| Crystal | Space group | System | Theory | Remark | (-/0) defect level below the bottom of the conduction band [eV] |
|---|---|---|---|---|---|
| MoN2 | P63/mmc | Ge on N's site | ML-HSE | further charges may be stable | 1.30 |
| osmium sesquisilicide | Pbcn, #60 | indium-on-silicon substitution | ML-HSE | further charges may be stable | 1.38 |
| SnSr2 | Pnma, #62 | lithium-on-strontium substitution | ML-HSE | further charges may be stable | 0.56 |
| Ba2BiInSe5 | Cmc21 | Mg on In's site | ML-r2SCAN+rVV10 with HSE06 band edges | further charges may be stable | 1.72 |
| Sb2Pd3Se8 | Pbam, #55 | vanadium-on-antimony substitution | ML-r2SCAN with HSE06 band edges | further charges may be stable | 0.40 |
| SrMnAsF | P4/nmm | As on F's site | ML-HSE | further charges may be stable | 0.42 |
| cadmium sulphide | F-43m, #216 | sulfur on the cadmium site | ML-HSE | further charges may be stable | 0.40 |
| PtN2Se2 | C2/m, #12 | selenium-site vacancy | ML-DD-RSH-CAM | further charges may be stable | 0.76 |
| Bi3Mg3La | R-3, #148 | lithium-on-magnesium substitution | ML-r2SCAN+rVV10 with HSE06 band edges | further charges may be stable | 1.03 |
| Ag2SnTeS2 | Imm2 | N on S's site | ML-r2SCAN+rVV10 with HSE06 band edges | further charges may be stable | 0.50 |
| Sc4C3 | I-43d | Mg on Sc's site | ML-DD-RSH-CAM | further charges may be stable | 1.04 |
| Nb3TaLi4O12 | R3, #146 | tungsten-on-niobium substitution | ML-HSE | further charges may be stable | 0.63 |
| CdAg2GeSe4 | I-42m, #121 | lithium-on-cadmium substitution | ML-r2SCAN+rVV10 with HSE06 band edges | further charges may be stable | 0.79 |
| C16H16O5S | P-1 | N on O's site | ML-r2SCAN+rVV10 with HSE06 band edges | further charges may be stable | 1.21 |
| ordered AlI1.5Cl1.5 | Cmcm, #63 | chlorine-site vacancy | ML-HSE | further charges may be stable | 1.47 |
| SiSeS | C2/m, #12 | boron-on-silicon substitution | ML-r2SCAN+rVV10 with HSE06 band edges | further charges may be stable | 2.11 |
| zinc gallium selenide | I-4, #82 | selenium-site vacancy | ML-DD-RSH-CAM | further charges may be stable | 0.53 |
| gallium fluoride | R-3c, #167 | tellurium-on-fluorine substitution | ML-r2SCAN with HSE06 band edges | further charges may be stable | 2.18 |
| SnIn2Te4 | Pnma, #62 | indium on the tin site | ML-HSE | further charges may be stable | 0.28 |
| zinc silicate-II | - | nitrogen-on-oxygen substitution | ML-HSE | further charges may be stable | 1.83 |
| Sn2Ca5P6 | Pbam, #55 | phosphorus on the tin site | ML-HSE | further charges may be stable | 0.28 |
| Mo3Y2S12 | Pbcn, #60 | zirconium-on-yttrium substitution | ML-HSE | further charges may be stable | 0.06 |
| Al2NaKTe2S2 | C2/c, #15 | sulfur-site vacancy | ML-r2SCAN+rVV10 with HSE06 band edges | further charges may be stable | 0.40 |
| ZnCu2GeTe3S | Cm, #8 | copper-site vacancy | ML-r2SCAN+rVV10 with HSE06 band edges | further charges may be stable | 0.44 |
| magnesium niobate | Pbcn, #60 | chlorine-on-oxygen substitution | ML-r2SCAN with HSE06 band edges | further charges may be stable | 0.96 |
| ZnCO3 | R-3c | Br on O's site | ML-r2SCAN with HSE06 band edges | further charges may be stable | 1.52 |
| Ra2MgSi2O7 | P-421m | N on O's site | ML-HSE | further charges may be stable | 3.56 |
| triclinic silver dimolybdate | - | niobium-on-molybdenum substitution | ML-DD-RSH-CAM | further charges may be stable | 2.70 |
| LaNaK2As2 | Cmce, #64 | arsenic self-interstitial | ML-r2SCAN+rVV10 with HSE06 band edges | further charges may be stable | 0.84 |
| C3H8N2S2 | P21/c, #14 | chlorine-on-carbon substitution | ML-r2SCAN with HSE06 band edges | further charges may be stable | 1.76 |
| LiSbF6 | R-3 | O on F's site | ML-r2SCAN with HSE06 band edges | further charges may be stable | 2.67 |